Neural-network predictions for materials that may not exist (not first-principles results):

* LaOF(100) (P4/nmm)/CuInS2(101) (I-42d): ML-r²SCAN+rVV10 with HSE06 band edges barrier height for holes going from LaOF to CuInS2 -1.89 eV
* BaI2(001) (Pnma)/CdS(10-10) (P63mc): ML-r²SCAN+rVV10 with HSE06 band edges barrier height for holes going from BaI2 to CdS -0.01 eV